Machine-learning estimates, not calculations

crystal  functional  remark  W_sep [J/m^2]
Ta₂C (011̄1)/LaSF (001)  ML-r2SCAN+rVV10  this method failed a lab check: work of separation  1.42
Rh (100)/LiO (0001)  ML-r2SCAN+rVV10  this method failed a lab check: work of separation  1.1
Ti (0001)/CaMoO₄ (112) (scheelite type) interface  ML-r2SCAN+rVV10  this method failed a lab check: a work of adhesion's change between two substrates  3.21
Pm-3m YbHg(110) on Fd-3m HfW2(111)  ML-r2SCAN+rVV10  -  2.99
fcc Co (100)/La₄Ti₃O₁₂ (101̄4)  ML-r2SCAN+rVV10  this method failed a lab check: work of separation  1.09
P42/n Hf3Ge(100) on F-43m GaAs(100)  ML-r2SCAN+rVV10  this method failed a lab check: work of separation  3.1
CrB (010)/cubic TaN (100)  ML-r2SCAN+rVV10  -  3.56
tetragonal BaTiO₃ (100)/LaCuO₂ (011̄2)  ML-r2SCAN+rVV10  -  1.63
Pm-3n V3Si(110) on Fm-3m Rh(110)  ML-r2SCAN+rVV10  -  6.77
TaN (101̄0) (P6̄2m)/BiOBr (001)  ML-r2SCAN+rVV10  this method failed a lab check: work of separation  0.87
RuAl(110) on InTaO4(−111) (wolframite structure)  ML-r2SCAN+rVV10  this method failed a lab check: a work of adhesion's change between two substrates  1.72
Nb₂₁S₈ (100)/ThIr₅ (101̄0)  ML-r2SCAN+rVV10  -  4.25
6H SiC (0001)A/K₃Sb (0001)  ML-r2SCAN+rVV10  -  1.18
C2/m Sr2Ru3O10(10-1) on P4/mmm MnPt(001)  ML-r2SCAN+rVV10  -  4.55
TiSi (110)/MnPt (001)  ML-r2SCAN+rVV10  -  3.24
Fm-3m Pb(100) on P-6m2 MoP(10-11)  ML-r2SCAN+rVV10  -  1.97
HgCdTe₂ (100) [zincblende (110)]/HoNiSb (110)  ML-r2SCAN+rVV10  -  1.54
Au(111) on Ti-ended Ti5Si3(0001) (Mn5Si3 structure)  ML-r2SCAN+rVV10  this method has passed no lab check, and failed one on pairs that react  3.33
Cmcm VB(010) on I4/mmm In(001)  ML-r2SCAN+rVV10  -  3
FeGa₃ (101)/Zn₂SnO₄ (010) [spinel (110)]  ML-r2SCAN+rVV10  -  3.13
Sr₃SiO (100)/SiGe (110)  ML-r2SCAN+rVV10  -  1.48
Ga (010)/Pb-terminated PbTiO₃ (100) (tetragonal perovskite type) interface  ML-r2SCAN+rVV10  this method failed a lab check: a work of adhesion's change between two substrates  0.55
fcc Co (111)/Sr₃GaN₃ (0001)  ML-r2SCAN+rVV10  this method failed a lab check: work of separation  2.31
TiH₂ (101)/BiGaO₃ (001)  ML-r2SCAN+rVV10  this method failed a lab check: work of separation  1.06